Machine-learning estimates, not calculations

Within surrogate r2SCAN+rVV10, a bcc W(100)/rhombohedral SrZrN2(10-14) stack (remark: this method failed a lab check: work of separation) is found to have a work of separation of 2.33 J/m².
MoSi2(001) with an Ir(001) overlayer was studied in surrogate r2SCAN+rVV10 (remark: this method has passed no lab check, and failed one on pairs that react), where its work of separation equals 5.36 J/m².
VC(001) with an Ir(111) overlayer was studied in surrogate r2SCAN+rVV10 (remark: this method has passed no lab check, and failed one on pairs that react), where its work of separation equals 3.09 J/m².
Within surrogate r2SCAN+rVV10, a SiC(111)B [F-43m]/tetragonal RbAlF4(100) stack is found to have a work of separation of 0.95 J/m².
P63/m Nb3Te4(10-10) on Fm-3m Co(111) was studied in surrogate r2SCAN+rVV10, where its work of separation equals 1.86 J/m².
Cmcm CaSO4(100) on P63/mmc InSe(0001) was studied in surrogate r2SCAN+rVV10, where its work of separation equals 0.21 J/m².
Within surrogate r2SCAN+rVV10, a monoclinic TiS3(10-1)/cubic Rb2PtCl6(110) stack is found to have a work of separation of 0.27 J/m².
P63/mcm Zr5Al3C(10-11) on R-3m RbDyS2(10-14) was studied in surrogate r2SCAN+rVV10 (remark: this method failed a lab check: work of separation), where its work of separation equals 1.62 J/m².
Within surrogate r2SCAN+rVV10, a cubic C(110)/rhombohedral BaTiF6(01-12) stack is found to have a work of separation of 0.4 J/m².
Within surrogate r2SCAN+rVV10, a cubic NaF(100)/orthorhombic AlTaO4(010) stack is found to have a work of separation of 1.09 J/m².
Within surrogate r2SCAN+rVV10, a tetragonal MoSi2(001)/cubic ZnS(100) stack (remark: this method failed a lab check: work of separation) is found to have a work of separation of 1.04 J/m².
a cubic CoSi(100)/orthorhombic Na2PtO2(001) stack was studied in surrogate r2SCAN+rVV10 (remark: this method failed a lab check: work of separation), where its work of separation equals 0.79 J/m².
a hexagonal NbSi2(10-10)/cubic NbC(100) stack was studied in surrogate r2SCAN+rVV10, where its work of separation equals 2.4 J/m².
a η′-Cu6Sn5(001)/cubic Ir(100) stack was studied in surrogate r2SCAN+rVV10, where its work of separation equals 4.02 J/m².
a cubic TiC(100)/tetragonal AgAlSe2(101) stack was studied in surrogate r2SCAN+rVV10 (remark: this method failed a lab check: work of separation), where its work of separation equals 1 J/m².
Within surrogate r2SCAN+rVV10, Fd-3m Ge(110) on Fd-3m Si(111) is found to have a work of separation of 2.33 J/m².
Within surrogate r2SCAN+rVV10, a tetragonal TiAl3(112)/cubic BaF2(111) stack (remark: this method failed a lab check: work of separation) is found to have a work of separation of 0.69 J/m².
Within surrogate r2SCAN+rVV10, Fm-3m Pb(100) on Pm-3m SrZrO3(110) (remark: this method failed a lab check: work of separation) is found to have a work of separation of 0.51 J/m².
a hexagonal Co(10-10)/hexagonal Hf5Al3N(10-10) stack was studied in surrogate r2SCAN+rVV10, where its work of separation equals 3.94 J/m².
Within surrogate r2SCAN+rVV10, a L12 VIr3(110)/B2 TiRe(111) stack is found to have a work of separation of 6.47 J/m².
an orthorhombic RuSb2(010)/wurtz-stannite Cu2HgSiS4(110) stack was studied in surrogate r2SCAN+rVV10, where its work of separation equals 0.71 J/m².
a cubic LaSb(100)/tetragonal Ti4O5(001) stack was studied in surrogate r2SCAN+rVV10, where its work of separation equals 1.45 J/m².
a half-Heusler ZrCoBi(110)/tetragonal ScVO4(100) stack was studied in surrogate r2SCAN+rVV10, where its work of separation equals 1.53 J/m².
Within surrogate r2SCAN+rVV10, a monoclinic NbAs2(20-1)/tetragonal TiAl3(001) stack is found to have a work of separation of 2.96 J/m².